Estimates from a network trained on simulations for known or invented materials

We ran ML-r2SCAN on monoclinic Hf₆La₈N₁₉ in C2/m and found that its bulk modulus is 150 GPa.
When the (11-23) surface of Ga2GeTe3 in R3m is calculated with an ML model of the study of adsorption in HSE06+D4 (starting from r²SCAN+rVV10's structures), the E_ads of CO (HSE06+D4) is -0.42 eV.
We ran ML-r²SCAN+rVV10 on hexagonal NbSi₂ (0001)/monoclinic TaSe₃ (001) (remark: this method failed a lab check) and found that its separation work is 1.25 J m-2.
When tetragonal Ba₂AuBi in P4/mmm is calculated with ML-HSE06, the predicted band gap E_g is 0.16 eV.
When Al on Hg's site in CsAl2Hg2AsSe4 in R3m is calculated with ML-r²SCAN+rVV10 with HSE06 band edges (remark: further charges may be stable), the E(0/+) - E_VBM is 1.49 eV.
When tetragonal Ba₄Mn₄S₃I₇ in P4/mmm is calculated with ML-r²SCAN+rVV10, the formation enthalpy is -1.62 eV per atom.
We ran ML-HSE06+SOC on the In₀.₂₅Ga₀.₇₅As₀.₁₂₅Sb₀.₈₇₅–In₀.₁₈₇₅Al₀.₆₈₇₅Ga₀.₁₂₅Sb heterointerface grown on In₀.₅₆₂₅Ga₀.₄₃₇₅Sb(001) (remark: this method failed a lab check) and found that its valence-band offset (In₀.₂₅Ga₀.₇₅As₀.₁₂₅Sb₀.₈₇₅ minus In₀.₁₈₇₅Al₀.₆₈₇₅Ga₀.₁₂₅Sb) is 0.33 eV.
We ran ML-r²SCAN with HSE06's shift on amorphous Ga38Hf33Zr29 oxide (remark: a learned potential made the glass; this method failed a lab check) and found that its predicted Tauc band gap is 5.13 eV.
We ran ML-r2SCAN on monoclinic Ni₃WO₆ in C2/m and found that its electronic part of the relative permittivity (ε_el) is 5.53.
When TaNi₂S₂ (2L) is calculated with ML-r²SCAN+rVV10 (remark: this method failed a lab check), the interfacial work of separation is 0.379 J m-2.
We ran an ML model of a dielectric-dependent hybrid+SOC on the β-Al₀.₂₅In₀.₂₅Ga₁.₅O₃–β-Al₀.₇₅In₀.₅Ga₀.₇₅O₃ heterointerface grown on β-Al₁.₂₅Ga₀.₇₅O₃(001) (remark: this method failed a lab check) and found that its valence-band offset (β-Al₀.₂₅In₀.₂₅Ga₁.₅O₃ minus β-Al₀.₇₅In₀.₅Ga₀.₇₅O₃) is -0.13 eV.
When B₂O₃–SiO₂–BaO glass (37 mol% B₂O₃, 38.4 mol% SiO₂, 24.7 mol% BaO) is calculated with ML-r2SCAN (remark: a learned potential made the glass), the ε_s is 6.20.
When cubic Fr₂NaCuF₆ in Fm3̄m is calculated with ML-r2SCAN, the effective mass of holes is 12.7 m_e.
When hexagonal V₃Cr₂In in P6₃/mmc is calculated with ML-r2SCAN, the formation enthalpy is 0.08 eV per atom.
When orthorhombic Zr₃Pt₂CuInSn₂ in Imm2 is calculated with ML-DD-r²SCANH with spin-orbit coupling, the predicted band gap E_g is 0.68 eV.
We ran ML-RPBE on the (100) surface of SrPd2As2 in P4/nmm and found that its oxygen adsorption energy calculated with the RPBE functional is -0.01 eV.
When Ti-terminated Ti₅Si₃ (101̄1) with a Na (110) overlayer is calculated with ML-r²SCAN+rVV10 (remark: this method failed a lab check), the ideal work of separation (W_sep) is 1.19 J m-2.
We ran ML-r²SCAN+rVV10 with HSE06 band edges on trigonal Er₂O₂Se (0001) on top of cubic SrTiO₃ (100) (remark: 4f levels left out) and found that its valence-band offset (Er₂O₂Se minus SrTiO₃) is 2.00 eV.
We ran ML-r²SCAN+rVV10 on C3H2AgN3O2 in P21/c and found that its average electron effective mass is 4.3 m_e.
We ran ML-r2SCAN on a dilute Si dopant in cubic niobium (Nb) in Im3̄m and found that its solution enthalpy referenced to the pure solute element is -1.10 eV.
When Cu₃Re/amorphous ZrO₂ is calculated with ML-r2SCAN (remark: a learned potential made the glass; this method failed a lab check), the effective work function is 4.06 eV.
When a dilute Si dopant in hexagonal zirconium (Zr) in P6₃/mmc is calculated with ML-r2SCAN, the solution enthalpy referenced to the pure solute element is -0.98 eV.
When orthorhombic Hf₅IrLa₃ in Cmmm is calculated with ML-r2SCAN, the shear modulus of elasticity is 31.3 GPa.
When LiAsO3 in R-3 is calculated with ML-r2SCAN, the isotope-pure κ_ph at room temperature, averaged over directions (BTE, r2SCAN) is 20.4 W/m·K.
When the tetragonal HfSiS (001)/tetragonal Sr₂TiO₄ (001) contact is calculated with ML-r²SCAN+rVV10 with HSE06 band edges (remark: this method failed a lab check), the Schottky barrier Φ_n is 2.68 eV.
We ran ML-r²SCAN+rVV10 with HSE06 band edges on substitutional fluorine on the tellurium site in monoclinic Nb₂SiTe₄ in P2₁/c (in the growth that favours it most) (remark: further charges may be stable) and found that its energy of defect formation with the Fermi level at the gap centre is 2.19 eV.
We ran ML-r2SCAN on a neutral Y vacancy in Y(SeS4)F in C2/m (Y-rich) and found that its energy of formation is 9.92 eV.
When the (310) surface plane of tetragonal SrCd₄Al₈ in I4/mmm is calculated with ML-r2SCAN, the E_surf is 0.71 J m-2.
When monoclinic Cs₂GaAlSe₄ in C2/c is calculated with ML-r2SCAN, the r2SCAN-calculated ε_inf is 4.26.
We ran ML-HSE06 on triclinic Ba₂Sr₂F₇ in P1̄ and found that its predicted band gap E_g is 0.72 eV.
When monoclinic Na₅LaMo₄S₁₆ in C2/c is calculated with ML-r2SCAN, the bulk modulus is 21.7 GPa.
We ran ML-r²SCAN+rVV10 on Hf₀.₃₉Al₀.₃₆Sc₀.₁₅Zr₀.₁O₁.₂₃N₀.₃₅ glass (remark: a learned potential made the glass) and found that its E is 155 GPa.